{"formula": "ZrN(100) contact on LiTa3O8(110), coincidence cell 2", "xc": "ML-r2SCAN+rVV10 with HSE06 band edges", "remark": "this method failed a lab check", "Ec − EF at the interface [eV]": 0.32}
{"formula": "NaNbO3/CaHfO3 interface, (001) orientation, at the in-plane lattice constant of KTaO3", "xc": "an ML model of a dielectric-dependent hybrid+SOC", "remark": "this method failed a lab check", "valence band lineup (NaNbO3 measured from CaHfO3) [eV]": 0.49}
{"formula": "Sn2S5", "sg": "C2/m", "case": "(20-1) surface", "xc": "ML-r2SCAN+rVV10", "ionization potential [eV]": 5.87}
{"formula": "VTe2/1L GeS junction", "xc": "ML-r2SCAN+rVV10", "work per unit area to rigidly separate the interface [J/m²]": 0.32}
{"formula": "ZrPd2", "sg": "P42/nmc", "case": "V_Zr^{0}, Zr-rich", "xc": "ML-r2SCAN", "formation enthalpy [eV]": 3.21}
{"formula": "non-crystalline TeO2-Bi2O3 (molar ratio 92.5:7.5)", "xc": "ML-r2SCAN with HSE06's shift", "remark": "a learned potential made the glass; this method failed a lab check", "estimated Tauc band gap [eV]": 3.57}
{"formula": "non-crystalline Se51Ge27As22", "xc": "ML-r2SCAN+rVV10", "remark": "a learned potential made the glass", "E [GPa]": 19.8}
{"formula": "NaNi2CoO4", "sg": "Cmmm", "xc": "ML-r2SCAN+U", "bulk modulus [GPa]": 186}
{"formula": "Sb2Te2Se", "sg": "R-3m", "xc": "ML-r2SCAN and r2SCAN+rVV10", "ε∞": 28.5}
{"formula": "rubidium hexafluorostannate(0001)", "sg": "P-3m1", "case": "from the bulk band edges", "xc": "ML-r2SCAN", "ionization potential [eV]": 8.56}
{"formula": "Ca2ZnP2(130)", "sg": "Cmc21", "xc": "an ML model of the study of adsorption in HSE06+D4 (starting from r2SCAN's structures)", "HSE06+D4 adsorption energy of oxygen [eV]": -0.04}
{"formula": "non-crystalline S55As31Ga14", "xc": "ML-HSE06", "remark": "a learned potential made the glass", "estimated band gap (tail states excluded) [eV]": 2.33}
{"formula": "Tb2O2Te(101) on a BaCu2O2(100) substrate", "xc": "ML-r2SCAN+rVV10", "remark": "this method failed a lab check", "work of separation (WoS) [J/m²]": 1.45}
{"formula": "ScGa on O-terminated diamond(110)", "xc": "ML-r2SCAN with HSE06 band edges", "remark": "this method failed a lab check", "Ec − EF at the interface [eV]": 3.38}
{"formula": "ordered MgSn0.5Si0.5P2", "sg": "I-4", "xc": "ML-r2SCAN", "shear modulus of elasticity [GPa]": 33.9}
{"formula": "β-In0.5Ga1.5O3/β-Al1.5In0.5O3 interface, (001) orientation, at the in-plane lattice constant of β-Al0.75In0.5Ga0.75O3", "xc": "an ML model of a dielectric-dependent hybrid+SOC", "remark": "this method failed a lab check", "valence band lineup (β-In0.5Ga1.5O3 measured from β-Al1.5In0.5O3) [eV]": 0.38}